Task: estimate the ML-r2SCAN+U shifted to the HSE06 gap result for monoclinic MgTa₆O₁₆ [No. 6].
Answer: optical anisotropy Δn in the long-wavelength limit 0.077

Q: What does ML-r²SCAN give for orthorhombic Sc₆TaRh₅ [No. 71]?
A: The avg. Im ε_inter for λ from 800 to 2500 nm is 48.9.

Q: What does ML-r2SCAN shifted to the HSE06 gap + spin-orbit coupling give for cubic KBaMgBi [No. 216]?
A: The estimated blueshift of the absorption onset from the bandgap is 0.251 eV.

Q: What does ML-r²SCAN give for triclinic LiBaLaMoO₆ [No. 2]?
A: The sum of infrared (IR) band intensities is 10720 km/mol.